Ca2Cu2ZrS5 (C2/m, #12), (010) facet
functional: an ML model of the study of adsorption in HSE06+D4 (starting from r2SCAN's structures)
E_ads(H) from HSE06+D4: 0.4 eV